Machine-learning estimates, not calculations

zircon, ZrSiO4, 1NN complex of Ge occupying one Si site with the C_i defect by ML-estimated HSE06 → complex binding energy for total charge +4 0.13 eV
ZB GaAs, niobium on the gallium site beside a carbon atom occupying an arsenic site by surrogate HSE06 (remark: shallow levels aren't counted) → E_C − ε(0/-1) 0.33 eV